None of the values below was calculated or measured; each is a machine-learned estimate of what the named method would yield. Some random noise has been added.

The ML-predicted r2SCAN value of the interface segregation energy for one N atom in an interstitial position at the interface that silicon(111) forms with VCoSi (remark: an idealized interface) is -1.71 eV.
Here the stepwise interstitial binding energy for a cluster of four C substituted next to a vacancy in silicon (Si) after capturing the Ti_i defect (remark: all defects neutral) is given by ML-predicted HSE06 as about 4.02 eV.
System: Se substituting for O adjacent to C substituting for La (Se_O–C_La) in rhombohedral LaAlO3 (R-3c); functional: ML-predicted HSE06; binding energy (positive if they attract) (between neutral defects): about 1.5 eV.
This section concerns a layer of chromium(110) on a substrate of rock salt-type tantalum nitride (001) with 8.7e14 atoms/cm² of F sandwiched between them (remark: this method has passed no lab check, and failed one on pairs that react), whose work of separation in ML-predicted r2SCAN+rVV10 is 1.1 J/m2.
For the nickel monoaluminide (110)/zirconium carbide (001) interface with B at 1/3 monolayer coverage (remark: not checked against measurements), the relaxed work of adhesion expected from ML-predicted r2SCAN is 3.2 J/m2.
Entry for the complex formed by Nb in an interstitial position and Cr replacing Al in corundum (Al2O3): ML-predicted HSE06 binding energy (positive = bound) for neutral defects = 4.4 eV.
As for the Ga-on-Si substitution at the interface between niobium-germanium and silicon(001) (remark: an idealized interface), the interfacial dopant segregation energy with ML-predicted r2SCAN comes out at about -1.0 eV.
Going by ML-predicted HSE06, the E<sub>bind</sub> (energy cost of separating the pair) for neutral pair from neutral constituents for a Ru-vacancy complex in diamond-cubic Ge (Fd-3m, #227) should be 1.8 eV.
Applied to the nickel(111)/aluminum fluoride (11-20) junction incorporating S impurities at 4.3e14 cm⁻² (remark: not checked against measurements), ML-predicted r2SCAN gives the relaxed adhesion energy (work per area to split the interface, minimized over which surface keeps the impurity) as about 0.2 J/m2.
